Surrogate-model predictions

estimated HSE06 run on Ga2O3, interstitial Se with charge +6, β-phase finished: rate-limiting migration barrier = 2.18 eV
ML-estimated r2SCAN run on Si (space group Fd-3m), W substituting Si and migrating via a Si vacancy in the +1 charge state, diamond-cubic finished: kinetic barrier to long-range diffusion = 1.93 eV
surrogate r2SCAN run on HfSiO4 (space group I41/amd), Ar_int in charge state 0, zircon-type finished: migration barrier = 0.18 eV
estimated HSE06 run on fluorite CaF2, In_int [+1] finished: long-range migration barrier = 1.22 eV
ML-r2SCAN run on YF3, B(i) in the -1 charge state, orthorhombic finished: energy barrier for diffusion (excluding formation) = 1.12 eV
estimated HSE06 run on Al2O3, Ni(i) with charge +1, θ-phase finished: migration energy = 0.15 eV
ML-r2SCAN run on BeO (space group P63mc), S migration by the interstitial mechanism, wurtzite, charge 0 finished: migration energy = 1.51 eV
ML-estimated HSE06 run on SnO (space group P4/nmm), migration of interstitial Ge, tetragonal, charge 0 finished: migration barrier = 0.84 eV
ML-r2SCAN run on InP, Pt(i) carrying total charge +2, zinc-blende finished: hopping barrier for long-range diffusion = 1.05 eV
ML-predicted r2SCAN run on YOF, Zr_Y–V_Y complex with charge -2, rhombohedral finished: migration barrier = 3.3 eV
ML-estimated HSE06 run on anatase TiO2, Fe_int with charge +2 finished: migration barrier = 0.84 eV
ML-estimated r2SCAN run on 3C-SiC, Lu_C bound to a nearest-neighbour C vacancy carrying total charge -1 finished: migration barrier = 5.31 eV
surrogate HSE06 run on orthorhombic Si2N2O, +3 state of the interstitial Co atom finished: long-range migration barrier = 0.7 eV
ML-estimated r2SCAN run on zinc-blende GaSb, interstitial W atoms [+1] finished: kinetic barrier to long-range diffusion = 0.87 eV
estimated r2SCAN run on rhombohedral LiTaO3, Br on interstitial sites in the +1 charge state finished: energy barrier for diffusion (excluding formation) = 1 eV
ML-estimated r2SCAN run on Sc2O3 (space group Ia-3), migration of interstitial Mn, bixbyite, charge 0 finished: migration barrier = 0.72 eV